Machine-learning estimates, not calculations

crystalline InGaZnO4, with Ga and Zn ordered in rows, W on In's site next to Y on In's site
functional: surrogate HSE06
remark: shallow levels aren't counted
location of ε(+3/+2) above the valence band edge: 2.07 eV

4H-SiC, Cu substituting for C next to S replacing a C atom
functional: ML-estimated HSE06
remark: shallow levels aren't counted
+1/0 transition level relative to the CBM (downward): 1.76 eV